Surrogate-model predictions

| Crystal | Functional | Remark | W_sep [J m-2] |
|---|---|---|---|
| CaCu5-type YCo5(0001)/cubic Rb2Se(111) | ML-predicted r2SCAN+rVV10 | this method failed a lab check: work of separation | 0.74 |
| cubic BaSnO3(100)/orthorhombic SrZrO3(101) | ML-predicted r2SCAN+rVV10 | - | 3.11 |
| hexagonal Cd(0001)/tetragonal Ga2AsP(001) [zincblende (100)] | ML-predicted r2SCAN+rVV10 | this method failed a lab check: work of separation | 1.09 |
| fcc Ni(111)/hexagonal Tc(10-11) | ML-predicted r2SCAN+rVV10 | - | 5.23 |
| cubic Pd3Sn(100)/orthorhombic In4Se3(100) | ML-predicted r2SCAN+rVV10 | this method failed a lab check: work of separation | 2.22 |
| tetragonal PaAs2(001)/CsCl-type TbZn(100) | ML-predicted r2SCAN+rVV10 | - | 2.5 |
| perovskite Ti3AlC(110)/rhombohedral CaPtF6(01-12) | ML-predicted r2SCAN+rVV10 | this method failed a lab check: work of separation | 5.78 |
| P63/mmc PtSb(10-10) on P4/mbm V3B2(201) | ML-predicted r2SCAN+rVV10 | - | 2.93 |
| Fm-3m Ir2P(110) on Cmce CoGe2(110) | ML-predicted r2SCAN+rVV10 | - | 3.42 |
| rhombohedral PdCoO2(01-15)/tetragonal W2B(101) | ML-predicted r2SCAN+rVV10 | - | 4.32 |
| orthorhombic BaPd(010)/cubic LuPd(110) | ML-predicted r2SCAN+rVV10 | - | 1.48 |
| R-3m PdCoO2(0001) on P42/nmc ZrO2(101) | ML-predicted r2SCAN+rVV10 | this method failed a lab check: work of separation | 2.32 |
| tetragonal SrGa4(103)/monoclinic TaSb2(20-1) | ML-predicted r2SCAN+rVV10 | - | 1.32 |
| bcc Li(111)/trigonal HfS2(0001) | ML-predicted r2SCAN+rVV10 | this method failed a lab check: work of separation | 1.39 |
| hexagonal Pd2Si(0001)/trigonal ZrS2(0001) | ML-predicted r2SCAN+rVV10 | this method failed a lab check: work of separation | 1.11 |
| fcc Pb(110)/tetragonal CuAlS2(110) | ML-predicted r2SCAN+rVV10 | this method failed a lab check: work of separation | 0.53 |
| cubic ZnS(100)/trigonal AgScSe2(10-14) | ML-predicted r2SCAN+rVV10 | - | 0.9 |
| cubic YPt3(110)/tetragonal BaAu2O4(110) | ML-predicted r2SCAN+rVV10 | this method failed a lab check: work of separation | 2.44 |
| D022 NbGa3(001)/tetragonal CuAlSe2(110) | ML-predicted r2SCAN+rVV10 | this method failed a lab check: work of separation | 1.28 |
| tetragonal ZrH2(101)/rhombohedral ScAlCO(01-12) | ML-predicted r2SCAN+rVV10 | this method failed a lab check: work of separation | 1.21 |
| B2 HoMg(110)/fcc Rh(111) | ML-predicted r2SCAN+rVV10 | - | 4.25 |
| R-3c IrF3(01-12) on Pmc21 AlGaN2(010) [wurtzite (10-10)] | ML-predicted r2SCAN+rVV10 | - | 1.57 |
| Fm-3m TaC(100) on Fm-3m Ag(111) | ML-predicted r2SCAN+rVV10 | - | 1.72 |
| fcc Ag(110)/rhombohedral AlF3(01-12) | ML-predicted r2SCAN+rVV10 | this method failed a lab check: work of separation | 0.35 |
| Cmcm NiB(110) on Cmcm CaAg(001) | ML-predicted r2SCAN+rVV10 | - | 2.66 |
| cubic V3Ge(110)/half-Heusler LiZnP(110) | ML-predicted r2SCAN+rVV10 | this method failed a lab check: work of separation | 2.74 |
| interface between Cd(0001) and orthorhombic perovskite-structured SrSnO3(001) | ML-predicted r2SCAN+rVV10 | this method failed a lab check: a work of adhesion's change between two substrates | 0.91 |
| cubic HfN(100)/orthorhombic P(010) | ML-predicted r2SCAN+rVV10 | this method failed a lab check: work of separation | 1.46 |
| hexagonal YCu5(10-10)/C40 TaGe2(10-11) | ML-predicted r2SCAN+rVV10 | - | 2.71 |
| interface between Ca(001) and α-MoB-structured MoB(112) | ML-predicted r2SCAN+rVV10 | this method has passed no lab check, and failed one on pairs that react | 2.41 |
| P63/mmc LiO(10-12) on Pa-3 RuTe2(110) | ML-predicted r2SCAN+rVV10 | - | 1.07 |
| tetragonal MoO2(101)/hexagonal ScAl3C3(0001) | ML-predicted r2SCAN+rVV10 | this method failed a lab check: work of separation | 2.22 |